Estimated by a model fitted to DFT

Q: What does estimated r2SCAN+rVV10 give for cubic YB6 (111) on top of cubic SrCl2 (111) (remark: this method failed a lab check: work of separation)?
A: The separation work is 0.31 J/m^2.

Q: What does estimated r2SCAN+rVV10 give for Pm-3m Ba3SnO(100) on Immm Nb3B4(101)?
A: The separation work is 2.21 J/m^2.